Li$_6$SrSn$_2$O$_6$ (R$\bar{3}$, no. 148) / ML-DFT (r2SCAN) / enthalpy of formation -1.95 eV/atom